Q: What does ML-DFT (PBEsol) give for Ag4BaSb2 (R-3m)?
A: The volume per atom is 24 Å^3/atom.